Machine-learning estimates for possibly hypothetical materials (not simulated directly):

an ML model of a dielectric-dependent hybrid+SOC run on β-Ga1.75In0.25O3–β-Ga0.75Al1.25O3 heterointerface on a (−201) β-AlGaO3 substrate (remark: this method failed a lab check) finished: conduction-band edge of β-Al1.25Ga0.75O3 above that of β-In0.25Ga1.75O3 = 1.2 eV
an ML model of a dielectric-dependent hybrid+SOC run on NaTaO3–La0.5Bi0.5Al0.25In0.75O3 heterointerface on a (001) PbHf0.75Ti0.25O3 substrate (remark: this method failed a lab check) finished: conduction-band edge of La0.5Bi0.5Al0.25In0.75O3 above that of NaTaO3 = 0.6 eV